* Ta₄TeWO₁₄ (space group C2): ML-r2SCAN+U+rVV10 estimated bandgap energy 1.93 eV
* AlAu₆Ba (space group P4/mmm): ML-r²SCAN estimated bandgap energy 0.00 eV
* Ti₅ZnO₁₁ (space group Pnnm): ML-r²SCAN estimated bandgap energy 2.76 eV
* AlAuS₂ (space group I4/mcm): ML-TASK estimated bandgap energy 2.08 eV
* SnEr₂Te₄ (space group P1): ML-r2SCAN+rVV10 (remark: 4f levels left out) estimated bandgap energy 0.78 eV
* UTl₂NaSe₄ (space group P2/m): ML-r2SCAN+rVV10 estimated bandgap energy 0.47 eV
* ordered Ge₀.₁₂₅Si₀.₈₇₅N (space group P6/mmm): ML-r2SCAN+rVV10 estimated bandgap energy 2.20 eV
* Cd₄RbP₃ (space group P4/mmm): ML-r2SCAN+rVV10 estimated bandgap energy 0.69 eV